Machine-learning estimates for possibly hypothetical materials:

When Sb0.51Te0.21S0.28 glass is calculated with ML-r2SCAN+rVV10 (remark: a learned potential made the glass), the energy of formation is -0.06 eV atom⁻¹.
We ran ML-r2SCAN+rVV10 on Ti0.45Zn0.37Si0.18O1.63 glass (remark: a learned potential made the glass) and found that its energy of formation is -2.74 eV atom⁻¹.
We ran ML-r2SCAN+rVV10 on Zn0.47Sn0.27Ga0.26O1.4 glass (remark: a learned potential made the glass) and found that its energy of formation is -1.75 eV atom⁻¹.
When Al0.64Sn0.36O1.68 glass is calculated with ML-r2SCAN+rVV10 (remark: a learned potential made the glass), the energy of formation is -2.59 eV atom⁻¹.
When amorphous Si56P29Al15 oxynitride with 50% N is calculated with ML-r2SCAN+rVV10 (remark: a learned potential made the glass), the energy of formation is -1.83 eV atom⁻¹.
When amorphous Ti39Hf37La24 oxide is calculated with ML-r2SCAN+rVV10 (remark: a learned potential made the glass), the energy of formation is -3.62 eV atom⁻¹.
When Ga0.79Al0.14Ti0.07O1.535 glass is calculated with ML-r2SCAN+rVV10 (remark: a learned potential made the glass), the energy of formation is -2.27 eV atom⁻¹.
We ran ML-r²SCAN on amorphous Al46Co26Si28 (remark: a learned potential made the glass) and found that its energy of formation is -0.21 eV atom⁻¹.
We ran ML-r²SCAN on non-crystalline Al0.57Co0.12P0.31 (remark: a learned potential made the glass) and found that its energy of formation is -0.31 eV atom⁻¹.
When Nb0.8Bi0.2O2.3 glass is calculated with ML-r2SCAN+rVV10 (remark: a learned potential made the glass), the energy of formation is -2.63 eV atom⁻¹.
When Nb0.8Si0.2O2.4 glass is calculated with ML-r2SCAN+rVV10 (remark: a learned potential made the glass), the energy of formation is -2.85 eV atom⁻¹.
When amorphous In48Zn38Al14 oxide is calculated with ML-r2SCAN+rVV10 (remark: a learned potential made the glass), the energy of formation is -1.91 eV atom⁻¹.
We ran ML-r2SCAN+rVV10 on amorphous Mg53Ge31Al16 oxide (remark: a learned potential made the glass) and found that its energy of formation is -2.56 eV atom⁻¹.
We ran ML-r2SCAN+rVV10 on Si0.53Al0.32P0.15O1.915 glass (remark: a learned potential made the glass) and found that its energy of formation is -2.92 eV atom⁻¹.
When amorphous Ge31Te37S27Se5 is calculated with ML-r2SCAN+rVV10 (remark: a learned potential made the glass), the energy of formation is -0.09 eV atom⁻¹.
We ran ML-r2SCAN+rVV10 on amorphous La42Sn32Al26 oxide (remark: a learned potential made the glass) and found that its energy of formation is -2.96 eV atom⁻¹.